Machine-learning estimates, not calculations

With ML-predicted r2SCAN+rVV10, we obtain for Cmcm LaRh(010) on P-3m1 MgAl2C2(0001) (remark: this method failed a lab check: work of separation) a work of separation of 1.59 J/m². Calculations on MgAs4(100) [P41212] on PbTiO3(100) [Pm-3m] with ML-predicted r2SCAN+rVV10 yield a work of separation of 0.66 J/m². With ML-predicted r2SCAN+rVV10, we obtain for PdTe(10-11) [P63/mmc] on TaSi2(10-11) [P6422] a work of separation of 2.15 J/m². With ML-predicted r2SCAN+rVV10, we obtain for MnAs(10-10) [P63/mmc] on HoMg(100) [Pm-3m] a work of separation of 2.66 J/m².